Machine-learning estimates for materials that may not exist (not simulated directly):

| crystal | space group | theory | result |
|---|---|---|---|
| NaTaO3 | R32, #155 | ML-r2SCAN shifted to the HSE06 gap | refractive index for 589 nm light polarised normal to the c axis 2.09 |
| Cd5Cu5Se4S6O40 | Cc, #9 | ML-r2SCAN | estimated dE_g^dir/d ln V 0.14 eV |
| Ba2Pt6ZnGe | C2/m, #12 | ML-r2SCAN | reflectivity (450 nm) 53.1 % |
| Sn4Se3S5 | P3m1, #156 | ML-r2SCAN+rVV10 | maximum longitudinal phonon frequency at the Gamma point 335 cm⁻¹ |